Output of a DFT surrogate for known or invented materials (not simulated directly)

At the ML-r2SCAN level, LiGa3O5 (space group Pna21) shows an ε_inf of 3.47.

According to ML-r2SCAN, Pt3Cu/a-ZrO2 (remark: a learned potential made the glass; this method failed a lab check) has an effective work function of 4.95 eV.

According to ML-r2SCAN+rVV10 with HSE06 band edges, monolayer WSSe (S side down) on TiC(100) (remark: this method failed a lab check) has an n-SBH of 0.58 eV.

According to ML-r2SCAN+rVV10, BaGe(PO4)2 (space group P-3) has an estimated energy gap of 5.51 eV.

At the ML-r2SCAN with HSE06 band edges level, a Zr-on-Er substitution (Zr_{Er}) in xenotime ErPO4 (remark: further charges may be stable; 4f levels left out) shows a trap level Et − Ev (0/1-) of 7.61 eV.

At the ML-r2SCAN level, the (10-10) surface plane of NaPb3SiS4Br3 (space group P63) shows an E_vac − E_VBM of 5.99 eV.

At the ML-r2SCAN level, Ca3Mg4Pd4 (space group Immm) shows a rigidity modulus of 23.4 GPa.

According to ML-HSE06, non-crystalline 42.9Ta2O5–38.6SiO2–18.6MgO (mol%) (remark: a learned potential made the glass) has an estimated Eg (with band tails) of 4.81 eV.

At the ML-r2SCAN level, Mg4Zn15Hg8Ge5 (space group P321) shows a ħω_p of 4.30 eV.

According to ML-r2SCAN, an isolated Nb solute atom in In (space group I41/amd) has a solution enthalpy referenced to the pure solute element of 1.25 eV.

According to ML-r2SCAN, FeRh2Pt2 (space group I4/mmm) has an E_form of -0.16 eV atom⁻¹.

According to ML-r2SCAN, Mn/Ag site exchange in MnAg (space group Pm-3m) (charge: 0) has an energy cost of swapping two nearby atoms of 0.40 eV.

At the ML-r2SCAN with HSE06 band edges level, the interface between V2C and AlP(110) (remark: this method failed a lab check) shows an n-SBH of 0.62 eV.

According to ML-r2SCAN+rVV10, KZrS2F (space group Pnma) has a rigidity modulus of 23.3 GPa.

According to ML-r2SCAN+rVV10, Si13H11LiF2N2O3 (space group P-1) has an effective mass of a hole (m*h) of 2.91 m_e.

According to ML-r2SCAN, amorphous Sn31Zn28Mg21Al20 oxide (remark: a learned potential made the glass) has a static relative permittivity of 12.4.